ML estimates for real and hypothetical materials (not simulated directly):

ML-HSE06 predicts that orthorhombic Pb23Ge4VO32 (space group Cmmm) has an estimated VBM–CBM gap of 2.02 eV.
ML-HSEsol predicts that monoclinic WAl16Te8S31 (space group Cm) has an estimated VBM–CBM gap of 1.23 eV.
ML-HSE06 gives tetragonal FeIrCuZn intermetallic (space group I-4m2) an estimated VBM–CBM gap of 0.00 eV.
ML-HSE06 predicts that rhombohedral Ba2PtSe (barium platinum selenide) (space group R-3m) has an estimated VBM–CBM gap of 2.17 eV.
ML-HSE06 predicts that trigonal Fe6Nb4O19 (iron niobium oxide) (space group P-31m) has an estimated VBM–CBM gap of 3.38 eV.
ML-HSE06 gives monoclinic Y5B (yttrium boride) (space group P2/c) an estimated VBM–CBM gap of 0.00 eV.
ML-HSE06 predicts that triclinic Al6LaSr2Ge4P2 (space group P1) has an estimated VBM–CBM gap of 0.00 eV.
ML-HSE06 gives triclinic C10H12N2O (space group P-1) an estimated VBM–CBM gap of 3.85 eV.
ML-HSE06 predicts that Na3Li3Ce2PuTl3S15 (space group Pmm2) has an estimated VBM–CBM gap of 1.18 eV.
ML-HSE06 predicts that HfHg7As16 (space group P1) has an estimated VBM–CBM gap of 0.09 eV.
ML-PBE0 predicts that monoclinic V8RuSc15O32 (vanadium ruthenium scandium oxide) (space group C2/m) has an estimated VBM–CBM gap of 2.91 eV.
ML-HSE06 predicts that triclinic Sr20OSe19 (space group P-1) has an estimated VBM–CBM gap of 3.06 eV.
ML-HSEsol gives monoclinic Bi2Ca23Hg8Au31 intermetallic (space group Pm) an estimated VBM–CBM gap of 0.00 eV.
ML-HSE06 gives orthorhombic Ca2OSe (space group Pmmn) an estimated VBM–CBM gap of 3.44 eV.
an ML model of an optimally tuned hybrid with spin-orbit coupling predicts that Lu2O2(O2) (space group C2/m) has an estimated VBM–CBM gap of 6.95 eV.
ML-HSE06 gives monoclinic Sb4As2S3 (space group C2/m) an estimated VBM–CBM gap of 0.08 eV.